| formula | functional | remark | density [g/cm³] |
|---|---|---|---|
| B37Co37Fe23Nb3 metallic glass | ML-r2SCAN | a learned potential made the glass | 7.5 |
| a-Hf0.77Ca0.17Si0.06OxNy (N/(N+O) = 0.43) | ML-r²SCAN+rVV10 | a learned potential made the glass | 8.4 |
| a-Ti0.68Pb0.32O1.68 | ML-r²SCAN+rVV10 | a learned potential made the glass | 5.7 |
| amorphous Y77Al23 oxynitride with 50% N | ML-r²SCAN+rVV10 | a learned potential made the glass | 4.7 |
| B14Fe68Si18 metallic glass | ML-r2SCAN | a learned potential made the glass | 6.8 |
| a-Ti0.68Y0.32O1.84 | ML-r²SCAN+rVV10 | a learned potential made the glass | 4.4 |
| a-As12Sb28Se5Te55 | ML-r²SCAN+rVV10 | a learned potential made the glass | 5.7 |
| a-Si0.54Zr0.36B0.1O1.95 | ML-r²SCAN+rVV10 | a learned potential made the glass | 3.3 |